the Al-Cu compound Al$_{4}$Cu$_{3}$ (P6/mmm, no. 191) was studied in ML-r2SCAN, where its Drude plasma energy (maximum over directions) equals 7.5 eV.
Within ML-r2SCAN, Ca2MnSn3Ge4 (P-4m2) is found to have a Drude plasma energy (maximum over directions) of 4.8 eV.
the Ti-Co-Ga compound Ti$_{3}$Co$_{4}$Ga (Pmmm, no. 47) was studied in ML-r2SCAN, where its Drude plasma energy (maximum over directions) equals 3.6 eV.
UMn5 (Cmmm) was studied in ML-r2SCAN, where its Drude plasma energy (maximum over directions) equals 3.6 eV.